Surrogate-model predictions

Calculations on substitutional sodium on the silicon sublattice paired with a K_i interstitial in alpha-quartz SiO2 in P3221 with estimated HSE06 yield an energy gain upon Na_Si(-1) + K_i(+1) → Na_Si–K_i(0) of 2.65 eV.
Calculations on interstitial Cu next to interstitial N in monoclinic HfO2 with surrogate HSE06 yield an association energy for Cu_i(+2) + N_i(+1) → Cu_i–N_i(+3) of -0.03 eV.
Calculations on a single Fe interstitial immediately neighbouring one Be atom in place of a host Al atom in wurtzite AlN with ML-predicted HSE06 yield an equilibrium binding energy at the valence band's top of 1.59 eV.
Calculations on Co at an interstitial site next to Y at a site normally held by Ga in zinc-blende GaP with ML-predicted HSE06 (remark: shallow levels aren't counted) yield a transition level above valence band (+1/0) of 1.86 eV.
With ML-predicted HSE06, we obtain for a complex of a single Ti atom replacing Zr and Nb at a site normally held by Zr at nearest-neighbour separation in monoclinic ZrO2 a complex binding energy, Nb_Zr(+1) + Ti_Zr(+1) → Nb_Zr–Ti_Zr(+2) of -0.07 eV.
Calculations on the Hf_Ga-C_i complex in wurtzite GaN with ML-HSE06 yield an association energy for Hf_Ga(+1) + C_i(-1) + e⁻ → Hf_Ga–C_i(-1) of 1.24 eV.
Calculations on B substituting for Si paired with interstitial Be in 4H-SiC with surrogate HSE06 yield a binding energy (positive if they attract) (B_Si(-1) + Be_i(+2) → B_Si–Be_i(+1)) of 2.59 eV.
With ML-r2SCAN, we obtain for interstitial W, q = +3 in θ-Al2O3 a migration energy of 1.5 eV.
With surrogate HSE06, we obtain for the O_Zr-Zr_i pair in HfZrO4 in Pc (an ordered alloy) a reaction energy gain for O_Zr(-4) + Zr_i(-1) → O_Zr–Zr_i(-5) of 3.58 eV.
Calculations on the nearest-neighbour pair of one In atom in place of a host Ca atom and one O atom in an interstitial position in fluorite CaF2 with estimated HSE06 yield a binding energy (positive if they attract) (In_Ca(-1) + O_i(-2) → In_Ca–O_i(-3)) of -0.38 eV.
With ML-predicted HSE06, we obtain for a nearest-neighbor pair of a F_i interstitial and Fe in place of one Zn atom in zinc-blende ZnSe a complex binding energy with E_F at the valence band's top of 0.21 eV.
Calculations on Te on interstitial sites carrying total charge 0 in TiO2 in P42/mnm (rutile) with estimated r2SCAN yield a kinetic barrier to long-range diffusion of 1.09 eV.
With estimated HSE06, we obtain for a silver atom occupying a germanium site next to an extra, interstitial chlorine atom in diamond-cubic Ge in Fd-3m (remark: shallow levels aren't counted) a 0/-1 level relative to the VBM of 0.46 eV.
With ML-estimated HSE06, we obtain for sodium in place of one molybdenum atom next to interstitial hydrogen in 2H-MoS2 in P63/mmc an equilibrium binding energy at mid-gap of 1.73 eV.
Calculations on the F_As-Ga_As complex in cubic GaAs with ML-HSE06 yield a binding energy (positive if they attract) (Fermi level at the conduction band's bottom) of 0.48 eV.
Calculations on the B_Mg-Cu_Mg pair in rock-salt MgO with surrogate HSE06 (remark: shallow levels aren't counted) yield a thermodynamic +2/+1 level above the valence band of 0.88 eV.